All results below come from a machine-learned surrogate that estimates what the named method would give; none is a calculation or measurement. Some random noise has been added.

Modelling substitutional B at an interface site in the lithium/silicon(111) stack (remark: an idealized interface) with ML-r²SCAN, one finds that the segregation energy (final minus initial energy as the dopant leaves the semiconductor interior for the best interface site) is -0.59 eV.
Here the binding energy (positive if they attract) (between neutral defects) for an In-on-Zr substitution complexed with an interstitial F atom in zirconium silicate (I4$_1$/amd, #141) is given by ML-HSE as about 1.1 eV.
The short answer is that the ML-HSE binding energy (positive if they attract) (between neutral defects) for the (Ru$_\text{Si}$–Sc$_\text{i}$) defect complex in zircon-type HfSiO$_{4}$ is about 7.7 eV.
The ML-r²SCAN best-site segregation energy for Sb occupying one Si site sitting between the ZrMo$_2$ (relaxed from COD 1522745) film and the SiGe(100) surface (remark: an idealized interface) is -0.8 eV.
The ML-r²SCAN bulk-to-interface segregation energy for interstitial Pt located at the silicon(110)/titanium monoboride boundary (remark: an idealized interface) is -1.7 eV.
The ML-HSE prediction for the binding energy of the complex (neutral defects, positive means attraction) of the Cr_Ge-O_Si associate in zincblende Si0.5Ge0.5 (F-43m, no. 216, ordered alloy) is about 2.3 eV.
The table lists the ML-HSE pair binding energy (neutral pair from neutral constituents, energy released on pairing) for the (Sb_Si + C_i) complex in zinc-blende Si0.5Ge0.5 (F-43m, alloy with ordered site occupancy) as about 0.9 eV.
Here the binding energy (positive if they attract) (between neutral defects) for P on N's site next to interstitial Pt in wurtzite GaN (P63mc) is given by ML-HSE as 1.0 eV.
Within ML-HSE, the binding energy of the complex (positive means attraction) for neutral defects for an interstitial niobium atom next to a substitutional sulfur dopant in germanium (Ge) comes to 1.54 eV.
What does ML-r²SCAN give for the interface segregation energy of N at a site normally held by Si at the interface of SiGe(100) with an overlayer of IrSn$_2$ (remark: an idealized interface)? about -2.17 eV.
Method: ML-HSE; property: pair binding energy for neutral pair from neutral constituents (isolated defects minus complex); structure: the Mo-Sc pair (Mo_i–Sc_Ga) in CuAu-type In0.5Ga0.5As (ordered alloy phase); value: 0.5 eV.
Property: dopant segregation energy (best interface site relative to the semiconductor interior, negative if the interface is preferred); system: the Zn-on-Si substitution at the Pt$_3$Si/SiGe(100) interface (remark: an idealized interface); ML-r²SCAN value: -0.7 eV.
For reference, the ML-r²SCAN work of adhesion (energy per area to part the interface into relaxed surfaces, leaving the impurity where the energy is lower) for a layer of strontium(001) on a substrate of zirconium carbide (001) with 1.3e15 atoms/cm² of S sandwiched between them (remark: not checked against measurements) is 0.14 J/m².
For a complex of a Li-on-Al substitution and the Al self-interstitial in wurtzite AlN, we find the ML-HSE binding energy (positive if they attract) (between neutral defects) to be 8.0 eV.
The complex binding energy for neutral defects (> 0 is attractive) for a complex of a Nb interstitial defect and a Zr interstitial defect in elemental silicon (Si), according to ML-HSE, is 1.4 eV.
The ML-r²SCAN number for the interface segregation energy of interstitial Mn in the interfacial region of tungsten digermanide (MoSi2 type)/silicon(110) (remark: an idealized interface) is -1.2 eV.
